Formula; Theory; Interface energy [J/m²]
interface between NbB₂ and AlGaAs₂(110); ML-r2SCAN; 1.33
ScRu on GaP(110); ML-r2SCAN; -0.62
interface between Mo₃S₄ and Si(100), with interfacial O; ML-r2SCAN; -0.03
interface between Sc and 4H-SiC(0001̄); ML-r2SCAN; -0.87